# Neural-network predictions (not calculations)

MgRh2 (Fd-3m) by ML-r²SCAN -> plasma frequency 5.1 eV